Estimates for ideal, clean interfaces

{"formula": "P-62m Pd2Ge(10-10) on R32 Ni3S2(01-12)", "xc": "ML-estimated r2SCAN+rVV10", "work of separation [J/m²]": 2.68}
{"formula": "Pt(111) deposited on MgGeN2(100)", "xc": "ML-estimated r2SCAN+rVV10", "remark": "this method failed a lab check: work of separation", "work of separation [J/m²]": 2.51}
{"formula": "cubic La(111) deposited on KErTe2(10-14)", "xc": "ML-estimated r2SCAN+rVV10", "remark": "this method failed a lab check: work of separation", "work of separation [J/m²]": 1.24}
{"formula": "As2Te3(201) deposited on RbTmO2(10-14)", "xc": "ML-estimated r2SCAN+rVV10", "work of separation [J/m²]": 0.37}
{"formula": "In(101) deposited on MoGe2(100)", "xc": "ML-estimated r2SCAN+rVV10", "work of separation [J/m²]": 1.82}
{"formula": "Re(0001) deposited on TbAs(100)", "xc": "ML-estimated r2SCAN+rVV10", "work of separation [J/m²]": 2.5}
{"formula": "P42/mnm MoO2(100) on Cmc21 MoP2(010)", "xc": "ML-estimated r2SCAN+rVV10", "work of separation [J/m²]": 1.37}
{"formula": "YbSi2(10-11) deposited on hexagonal YSi2(10-11)", "xc": "ML-estimated r2SCAN+rVV10", "work of separation [J/m²]": 1.76}
{"formula": "Pd3Sn(110) deposited on NaYS2(0001)", "xc": "ML-estimated r2SCAN+rVV10", "remark": "this method failed a lab check: work of separation", "work of separation [J/m²]": 0.89}
{"formula": "TaN(11-20) (P-62m) deposited on LiRhO2(10-14)", "xc": "ML-estimated r2SCAN+rVV10", "remark": "this method failed a lab check: work of separation", "work of separation [J/m²]": 2.33}
{"formula": "P6/mmm ZrB2(10-11) on R-3m RbErS2(10-14)", "xc": "ML-estimated r2SCAN+rVV10", "remark": "this method failed a lab check: work of separation", "work of separation [J/m²]": 1.14}
{"formula": "TaSe3(10-1) deposited on K2PtS2(011)", "xc": "ML-estimated r2SCAN+rVV10", "remark": "this method failed a lab check: work of separation", "work of separation [J/m²]": 0.4}
{"formula": "P63/mmc SrAgP(0001) on R-3m Ca2PI(0001)", "xc": "ML-estimated r2SCAN+rVV10", "work of separation [J/m²]": 1.29}
{"formula": "MnF2(100) deposited on ErAuSn(110)", "xc": "ML-estimated r2SCAN+rVV10", "work of separation [J/m²]": 1.63}
{"formula": "ScRh3(111) deposited on KCuO2(110)", "xc": "ML-estimated r2SCAN+rVV10", "remark": "this method failed a lab check: work of separation", "work of separation [J/m²]": 1.96}
{"formula": "Cmc21 SrBi2Ta2O9(100) on Cmme Pb2OClF(010)", "xc": "ML-estimated r2SCAN+rVV10", "work of separation [J/m²]": 0.8}
{"formula": "Pnma BeAl2O4(100) on Pnma MgB4(001)", "xc": "ML-estimated r2SCAN+rVV10", "work of separation [J/m²]": 2.77}
{"formula": "TmIn3(111) deposited on Pt(111)", "xc": "ML-estimated r2SCAN+rVV10", "work of separation [J/m²]": 3.67}
{"formula": "Y3Ge5(010) deposited on NiSi2(110)", "xc": "ML-estimated r2SCAN+rVV10", "work of separation [J/m²]": 1.68}
{"formula": "P-6m2 ZrTe(10-10) on Pm-3m TlCl(100)", "xc": "ML-estimated r2SCAN+rVV10", "remark": "this method failed a lab check: work of separation", "work of separation [J/m²]": 0.29}
{"formula": "RhTe(10-10) deposited on Pt2Si(101)", "xc": "ML-estimated r2SCAN+rVV10", "work of separation [J/m²]": 1.27}
{"formula": "NbAu2(11-20) deposited on Mo3Si(110)", "xc": "ML-estimated r2SCAN+rVV10", "work of separation [J/m²]": 4.21}
{"formula": "GaAs(100) deposited on VFeSb(110)", "xc": "ML-estimated r2SCAN+rVV10", "work of separation [J/m²]": 2.33}
{"formula": "Pm-3m HoTl(111) on Pm-3n V3Ge(110)", "xc": "ML-estimated r2SCAN+rVV10", "work of separation [J/m²]": 3.29}